Within ML-r2SCAN+U, Mg7SnMo16O32 [I-42m] is found to have a splitting between the lowest CB and the next like-spin CB of 0.06 eV.
Within ML-r2SCAN+rVV10, C12H11FeNO5S [P-1] is found to have a splitting between the lowest CB and the next like-spin CB of 0.02 eV.
Within ML-r2SCAN, CdPtMoO6 [Pnma] is found to have a splitting between the lowest CB and the next like-spin CB of 0.01 eV.
As1 Ba4 O20 P3 Pu2 [Cmc21] was studied in ML-r2SCAN, where its splitting between the lowest CB and the next like-spin CB equals 0.01 eV.
CoSb2F12 [P-1] was studied in ML-r2SCAN+U+rVV10, where its splitting between the lowest CB and the next like-spin CB equals 0.45 eV.
Within ML-r2SCAN, the sodium thallium manganese oxide Na2TlMnO4 [P2/m] is found to have a splitting between the lowest CB and the next like-spin CB of 0.96 eV.
Within ML-r2SCAN, the barium gallium iridium oxide BaGaIrO6 [P312] is found to have a splitting between the lowest CB and the next like-spin CB of 0.09 eV.
Ca3CoNbO7 [Aea2] was studied in ML-r2SCAN+U, where its splitting between the lowest CB and the next like-spin CB equals 0.51 eV.
the sodium calcium chromium fluoride NaCaCrF6 [P-31c] was studied in ML-r2SCAN+U, where its splitting between the lowest CB and the next like-spin CB equals 0.00 eV.
Ba2CaHf5MnPb4S18 [P1] was studied in ML-r2SCAN, where its splitting between the lowest CB and the next like-spin CB equals 0.06 eV.
LiMgCrF6 [P-31c] was studied in ML-r2SCAN+U, where its splitting between the lowest CB and the next like-spin CB equals 0.00 eV.
Ni2 O6 Rb2 S1 [C2/m] was studied in ML-r2SCAN+U, where its splitting between the lowest CB and the next like-spin CB equals 0.10 eV.
VCr6O2F12 [Cmcm] was studied in ML-r2SCAN+U, where its splitting between the lowest CB and the next like-spin CB equals 0.06 eV.
the strontium manganese tin oxide SrMnSnO4 [Imma] was studied in ML-r2SCAN+U, where its splitting between the lowest CB and the next like-spin CB equals 2.20 eV.
Within ML-r2SCAN+rVV10, C10H12Br4CuN2 [C2/c] is found to have a splitting between the lowest CB and the next like-spin CB of 0.00 eV.
Sr2MnWO6 [P21/c] was studied in ML-r2SCAN+U, where its splitting between the lowest CB and the next like-spin CB equals 0.02 eV.